Task: estimate the ML-r2SCAN+rVV10 result for a film of Zr(0001) on TmNiSb(100).
Answer: interfacial dipole energy 0.82 eV

Task: estimate the ML-r2SCAN+rVV10 result for a film of Mo3B2(201) on CaI2(0001).
Answer: interfacial dipole energy 1.06 eV

Task: estimate the ML-r2SCAN+rVV10 result for a film of Ta2Si(211) on RbSmS2(0001).
Answer: interfacial dipole energy 2.40 eV

Q: What does ML-r2SCAN+rVV10 give for a film of Ag3Sn(100) on SrTiO3(100)?
A: The interfacial dipole energy is 0.61 eV.

Q: What does ML-r2SCAN+rVV10 give for C2/m AlNbO4(110) on P4/nmm NaMgAs(001)?
A: The interfacial dipole energy is 0.99 eV.

Task: estimate the ML-r2SCAN+rVV10 result for a film of NaYS2(10-11) on YScO3(100).
Answer: interfacial dipole energy -0.21 eV

Q: What does ML-r2SCAN+rVV10 give for a film of BaAu2P4(011) on GaP(110)?
A: The interfacial dipole energy is -0.35 eV.

Task: estimate the ML-r2SCAN+rVV10 result for a film of hexagonal Co(10-11) on CaCrO4(101).
Answer: interfacial dipole energy 1.18 eV

Q: What does ML-r2SCAN+rVV10 give for a film of Ni(111) on Y2MoO6(110)?
A: The interfacial dipole energy is 0.04 eV.

Task: estimate the ML-r2SCAN+rVV10 result for P212121 BaSiO3(001) on P-4m2 AlScAs2(100) [zincblende (110)].
Answer: interfacial dipole energy -2.60 eV

Task: estimate the ML-r2SCAN+rVV10 result for P-4m2 AlInAs2(112) [zincblende (110)] on P63/mmc CuAlO2(10-10).
Answer: interfacial dipole energy 0.59 eV

Task: estimate the ML-r2SCAN+rVV10 result for a film of Bi12SiO20(100) on SrSi6N8(100).
Answer: interfacial dipole energy -1.82 eV